Machine-learning estimates, not calculations

| Crystal | Space group | Case | Functional | Remark | Result |
|---|---|---|---|---|---|
| zincite (ZnO) | - | nearest-neighbour pair of the Li interstitial and P at a site normally held by Zn | ML-predicted HSE06 | shallow levels aren't counted | distance of the +4/+2 level below the conduction band 1.22 eV |
| rhombohedral LaAlO3 | - | Ti on the La sublattice directly beside the H_i defect | surrogate HSE06 | shallow levels aren't counted | 0/-1 thermodynamic level below the CBM 1.02 eV |
| diamond | - | Li at an interstitial site and one Sn atom in place of a host C atom side by side | estimated HSE06 | shallow levels aren't counted | CBM-referenced depth of ε(+1/0) 1.41 eV |
| germanium | - | Bi_Ge-K_i complex | ML-estimated HSE06 | shallow levels aren't counted | CBM-referenced depth of ε(+2/0) 0.13 eV |
| wurtzite AlN | P63mc | complex of a single Si atom replacing N and the Te_N substitutional defect at nearest-neighbour separation | surrogate HSE06 | shallow levels aren't counted | transition level below conduction band (+1/0) 3.23 eV |
| zinc-blende ZnSe | - | single Sr atom replacing Zn with the Na_Zn substitutional defect as its nearest neighbour | ML-predicted HSE06 | shallow levels aren't counted | charge transition level (0/-1) below the conduction band minimum 2.29 eV |
| 4H-SiC | - | complex of a tin atom occupying a carbon site and a C_i interstitial | surrogate HSE06 | shallow levels aren't counted | 0/-1 level below the conduction band minimum 0.47 eV |
| monoclinic HfO2 | - | Y_Hf substitution beside In replacing a Hf atom | ML-estimated HSE06 | shallow levels aren't counted | E_C − ε(+1/0) 5.41 eV |